Neural-network predictions for materials that may not exist (not first-principles results):

| Formula | Symmetry | System | Theory | Remark | Result |
|---|---|---|---|---|---|
| F2O3SSr2 | Pnma, No. 62 | - | ML-r2SCAN+U | without LO-TO splitting | highest zone-center phonon frequency 1039 cm⁻¹ |
| interface of In0.3125Ga0.6875As0.75Sb0.25 with In0.9375Al0.0625As0.125P0.875, pseudomorphic on InP(001) | - | - | ML-HSE06 + spin-orbit coupling | this method failed a lab check | electron barrier from the first layer into the second 0.19 eV |
| AgRh on an a-SiO2 substrate | - | - | ML-DFT-r2SCAN | a learned potential made the glass; this method failed a lab check | effective work function 4.02 eV |
| ZnSeO3·H2O | P21/c | (10-2) surface, from the bulk band edges | ML-DFT-HSE06 | - | ionization potential 7.80 eV |
| CoNi4Sc4 | I4/mmm, No. 139 | - | ML-DFT-r2SCAN | - | bulk modulus 116 GPa |
| In0.6875Al0.3125As0.4375P0.5625/In0.875Ga0.125As0.6875P0.3125 on GaAs(001) | - | - | ML-HSE06 + spin-orbit coupling | this method failed a lab check | electron barrier from the first layer into the second -0.54 eV |
| olivine-type BeAl2O4(010)/4H-CdBr2(0001) | - | - | ML-r2SCAN+rVV10 with HSE06 band edges | - | valence offset (film less substrate) -0.50 eV |
| O4SiTl4 | Pc, No. 7 | - | ML-r2SCAN+rVV10 | - | formation energy -1.55 eV per atom |
| Bi4As2Pd10RuPt2 | Pbam | (010) surface | ML-DFT-r2SCAN | - | surface energy 0.85 J/m² |
| a-GeSbSeS (atomic ratio Ge:Sb:Se:S = 20:17:29:34) | - | - | ML-r2SCAN+rVV10 | a learned potential made the glass | density 3.92 g/cm³ |
| perovskite PrScO3(101)/cubic CsPbBr3(100) stack | - | - | ML-r2SCAN+rVV10 | this method failed a lab check | work of separation 1.09 J/m² |
| a-Si–Sc–Y–O (14.5 at.% Si, 14.5 at.% Sc, 8.2 at.% Y and 62.9 at.% O) | - | - | ML-DFT-r2SCAN | a learned potential made the glass | formation energy -3.41 eV/atom |